Approximate values from a learned model:

ML-r2SCAN run on Ti₂MnAl (space group No. 216) finished: calculated density = 4.87 g/cc
ML-PBEsol run on CdSnF₄ (space group No. 129) finished: calculated density = 5.69 g/cc
ML-r²SCAN+rVV10 run on Sn₃Se₂S (space group No. 62) finished: calculated density = 5.69 g/cc
ML-r2SCAN run on AlGa₇Fe₈Co₁₆Ge₁₆ (space group No. 164) finished: calculated density = 8.20 g/cc